ML estimates (not calculations):

[ML-r2SCAN+U] MnSb2O6S (C2/c): effective hole mass = 9.8 m_0
[ML-r2SCAN+rVV10] CaBi2Se4 (R-3m): effective hole mass = 0.62 m_0